Machine-learning estimates, not calculations

With surrogate r2SCAN+rVV10, we obtain for Cu3Au(111) on SnO2(100) (rutile structure) (remark: this method failed a lab check: a work of adhesion's change between two substrates) an interfacial work of separation of 1.27 J m⁻².

Calculations on a film of CsCl-type HoMg(100) on hexagonal MoC(101̄1) with surrogate r2SCAN+rVV10 yield an interfacial work of separation of 3.47 J m⁻².

Calculations on a film of orthorhombic PtGe₂(110) on rhombohedral Sb(0001) with surrogate r2SCAN+rVV10 yield an interfacial work of separation of 0.52 J m⁻².

With surrogate r2SCAN+rVV10, we obtain for a film of trigonal HfTe₂(0001) on hexagonal Hf(101̄0) an interfacial work of separation of 1.56 J m⁻².

With surrogate r2SCAN+rVV10, we obtain for a film of body-centered cubic K(100) on normal spinel MgIn₂S₄(100) (remark: this method failed a lab check: work of separation) an interfacial work of separation of 1.7 J m⁻².

Calculations on Rh(111) on Sb2O3(100) (valentinite structure) with surrogate r2SCAN+rVV10 (remark: this method failed a lab check: a work of adhesion's change between two substrates) yield an interfacial work of separation of 0.8 J m⁻².

With surrogate r2SCAN+rVV10, we obtain for a film of hexagonal Hf₅Ge₃(101̄0) on orthorhombic FeB(210) an interfacial work of separation of 3.85 J m⁻².

With surrogate r2SCAN+rVV10, we obtain for a film of tetragonal BaNb₄O₆(001) on hexagonal MnSb(101̄0) an interfacial work of separation of 0.71 J m⁻².

With surrogate r2SCAN+rVV10, we obtain for a film of orthorhombic LaAsTe(001) on orthorhombic SrHfO₃(010) an interfacial work of separation of 1.44 J m⁻².

Calculations on a film of α-Tl(101̄1) on orthorhombic Ta₅B₆(010) with surrogate r2SCAN+rVV10 yield an interfacial work of separation of 1.75 J m⁻².

Calculations on the interface between Pt₃Sn(111) and MoO₃(100) (molybdite structure) with surrogate r2SCAN+rVV10 (remark: this method failed a lab check: a work of adhesion's change between two substrates) yield an interfacial work of separation of 0.72 J m⁻².

Calculations on a film of hexagonal MoN(112̄0) on cubic RbAu(110) with surrogate r2SCAN+rVV10 (remark: this method failed a lab check: work of separation) yield an interfacial work of separation of 1.3 J m⁻².